# Predictions of a model fitted to DFT for materials that may not exist (not first-principles results)

Y5Mo2S12 (P2_1/m) | ML-r2SCAN+U | magnetic moment per atom: 0.002 μ_B/atom